# Predictions of a model fitted to DFT (not calculations)

ML-r2SCAN+U gives Hg7NiIr2O12 (R32) (at 300 K) an isochoric heat capacity of 2.26 MJ/(m³ K).
ML-r2SCAN+rVV10 predicts that LiInSi₂As₂Se₈ (P2/m, monoclinic) (300 K) has an isochoric heat capacity of 1.52 MJ/(m³ K).